# A fitted model's guesses for known or invented materials

Task: estimate the ML-DFT-r2SCAN result for a-Al$_{0.86}$Zr$_{0.14}$O$_{x}$ (remark: a learned potential made the glass).
Answer: total dielectric constant (electronic + ionic) 10.5

Task: estimate the ML-r2SCAN+U result for Nb$_{3}$SiGe$_{3}$RuO$_{14}$ in P-1.
Answer: average electron effective mass 5.7 mₑ

Task: estimate the ML-DFT-r2SCAN result for a dilute Te impurity in Zr in P6$_{3}$/mmc.
Answer: solution energy relative to the elemental solute -1.09 eV

Task: estimate the ML-DFT-r2SCAN result for zirconium zinc silicide (Zr$_{5}$ZnSi$_{3}$) in P6$_{3}$/mcm.
Answer: plasma energy ħω_p 2.96 eV

Task: estimate the ML model of the study of adsorption in HSE06+D4 (starting from r2SCAN's structures) result for the (001) surface of ReNbC2 in P4/nmm.
Answer: E$_{ads}$(O) from HSE06+D4 0.43 eV

Q: What does ML-DFT-HSE06 give for a silicon substitutional on gallium (SiGa) in indium gallium oxide (In$_{7}$GaO$_{12}$) in C2/c (remark: further charges may be stable)?
A: The E(0/1+) - E$_{VBM}$ is 2.68 eV.

Q: What does ML-r2SCAN+U give for Li8Mn3C4O15 in C2/c?
A: The K$_{0}$ is 77 GPa.

Task: estimate the ML-DFT-r2SCAN result for potassium sodium platinum phosphide (KNaPtP$_{2}$) in Cmcm.
Answer: average electron effective mass 0.61 mₑ

Q: What does ML-DFT-r2SCAN give for a (11-20) slab of Ga$_{3}$Si$_{2}$C$_{2}$N$_{3}$ in R3m?
A: The VBM depth below vacuum is 5.22 eV.

Task: estimate the ML-DFT-r2SCAN result for LaRh2 on GaSb(001).
Answer: interfacial energy -0.18 J/m²

Q: What does ML-r2SCAN+rVV10 give for a-Si$_{0.81}$Y$_{0.07}$P$_{0.07}$B$_{0.05}$O$_{x}$ (remark: a learned potential made the glass)?
A: The elastic modulus (E) is 62 GPa.

Task: estimate the ML-r2SCAN+rVV10 with HSE06 band edges result for Ir(100)/monolayer GeSe (remark: this method failed a lab check).
Answer: Schottky barrier Φ$_{n}$ 0.72 eV

Q: What does ML-HSE06 + spin-orbit coupling give for the junction between In$_{0.0625}$Al$_{0.6875}$Ga$_{0.25}$As and Al$_{0.5}$Ga$_{0.5}$As$_{0.5}$P$_{0.5}$ on a (001) GaAs substrate (remark: this method failed a lab check)?
A: The valence-band offset (first layer minus the second layer) is 0.09 eV.

Q: What does ML-r2SCAN+rVV10 with HSE06 band edges give for Rh(100)/monolayer SnSe$_{2}$ (remark: this method failed a lab check)?
A: The Schottky barrier Φ$_{n}$ is 0.26 eV.

Task: estimate the ML-r2SCAN+rVV10 result for a dilute Cu impurity in Sb in R-3m.
Answer: solution energy relative to the elemental solute 1.14 eV

Task: estimate the ML-r2SCAN+U+rVV10 result for Cr$_{4}$Bi$_{3}$O$_{13}$F in P2/m.
Answer: average electron effective mass 3.0 mₑ

Task: estimate the ML-DD-RSH-CAM with spin-orbit coupling result for potassium copper vanadium selenide (KCu$_{2}$VSe$_{4}$) in Ama2.
Answer: estimated band-gap energy 2.29 eV

Task: estimate the ML-BEEF-vdW, on RPBE's structures result for a (-1 1 1) slab of Ni$_{7}$PtMn$_{8}$ intermetallic in P-1.
Answer: H adsorption energy (BEEF-vdW) -0.55 eV

Task: estimate the ML-DFT-r2SCAN result for cesium zinc rhodium fluoride (CsZnRhF$_{6}$) in Imma.
Answer: hole effective mass m$_{p}$* 4.8 mₑ

Task: estimate the ML model of a dielectric-dependent hybrid + spin-orbit coupling result for YScO3/Y0.5Bi0.5ScO3 on SrTiO3(001) (remark: this method failed a lab check).
Answer: valence-band offset (first layer minus the second layer) -1.00 eV

Q: What does ML-DFT-r2SCAN give for Hf3SeN2 in P63/mmc?
A: The intrinsic resistivity at 300 K is 38.6 μΩ cm.

Task: estimate the ML-DFT-r2SCAN result for a (1 0 0) slab of vanadium indium nitride (V$_{3}$InN) in Pm-3m.
Answer: adsorption energy E$_{ads}$ of Cl at the r2SCAN level -2.27 eV

Task: estimate the ML-DFT-r2SCAN result for LiGa$_{2}$RhPb$_{3}$S$_{8}$ in P1.
Answer: formation enthalpy -0.77 eV/atom

Q: What does ML-DFT-r2SCAN give for Ti$_{3}$RhCu$_{2}$ intermetallic in P222?
A: The estimated band-gap energy is 0.00 eV.